Rough figures, taken from calculations and perturbed at random.

The approximate r2SCAN (VASP, relaxed, k points: 4, spin orbit: False) result for the shift in the Schottky barrier for electrons of the antimony impurity occupying silicon site 3 in plane 4, surrounded by 4 Si, at an amorphous Ti0.50Si0.50 contact on silicon (sample 7) is -0.7 eV.
The approximate hybrid DFT (HSE06) number for the transition level ε(+/0) measured down from the CBM of Ge on Ga's site next to Zn on Ga's site in beta-Ga2O3 (C2/m) is about 3.18 eV.
Applied to Si replacing Al, Ga or In at the interface of In0.5Al0.5As grown on (001) In0.5Ga0.5As (1.44×10¹⁴ atoms/cm²), approximate hybrid DFT (HSE06) gives the energy to transfer the dopant from the In0.5Al0.5As interior to the interface as -0.2 eV.
Within approximate DFT (r2SCAN), the ΔE_seg (deepest site) for the Sc impurity in Ir at T = 750 K comes to about -1.0 eV.
For a Σ19(331) CSL boundary in Rh with S solute in interstitial void 1, the approximate r2SCAN (Ansatz, on a learned potential's structure, mesh ang: 45) E_seg per defect is -1.16 eV.
Going by approximate hybrid DFT (HSE06), the band offset shift (In0.25Ga0.75As − GaAs) for Fe substituting for Ga or In at the In0.25Ga0.75As/GaAs(001) interface (1.56×10¹⁴ atoms/cm²) should be about 0.02 eV.
We report the approximate DFT (r2SCAN) grain boundary segregation free energy for the H impurity in Pd at T = 550 K as about -0.33 eV.
Question: For a bilayer with hafnium nitride bromide on top of MoSi2N4 (remark: this method failed a lab check: barrier for holes), what is the valence band lineup (MoSi2N4 measured from HfNBr) in approximate r2SCAN+rVV10 with HSE06 band edges? Answer: 1.06 eV.
With exchange and correlation described by approximate DFT (r2SCAN), the energy to transfer the dopant from the GaAs interior to the interface for tellurium substituted for arsenic at the interface of Al0.5Ga0.5As grown on GaAs(001) (0.78×10¹⁴ atoms/cm²) is about -0.11 eV.
The table lists the approximate hybrid DFT (HSE06) binding energy of the complex (neutral pair from neutral constituents, > 0 is attractive) for an Al–Sc defect pair (AlHf–ScHf) in baddeleyite-type HfO2 (remark: the host may rearrange around Al_Hf–Sc_Hf(0)) as 1.4 eV.
If approximate DFT (r2SCAN) is used for Sc substituting for Al or Ga at the AlAs/GaAs(001) interface (1.56×10¹⁴ atoms/cm²), the resulting energy to transfer the dopant from the AlAs interior to the interface is about 0.13 eV.
If approximate r2SCAN+rVV10 with HSE06 band edges is used for the tetragonal magnesium fluoride (100)/cubic carbon (110) heterojunction, the resulting conduction band lineup (MgF2 measured from C) is about 0.71 eV.
For substitutional N on the Ge site at the GaAs/Ge(001) interface (0.78×10¹⁴ atoms/cm²), the energy change on moving the impurity from bulk germanium to the interface expected from approximate DFT (r2SCAN) is -0.40 eV.
The approximate DFT (r2SCAN) number for the energy to transfer the dopant from the GaN interior to the interface of Al in place of Ga or In at the interface of In0.25Ga0.75N on GaN(0001) (2.85×10¹⁴ per cm²) is -0.09 eV.
For B in place of Ge or Si at the interface of Ge on Si(001) (0.84×10¹⁴ per cm²), approximate DFT (r2SCAN) gives the energy change on moving the impurity from bulk germanium to the interface as 0.14 eV.
In approximate hybrid DFT (HSE06), the metastable transition level ε(−/2−) measured down from the CBM associated with interstitial O (O_i) in HfO2 (#29) is about 4.16 eV.
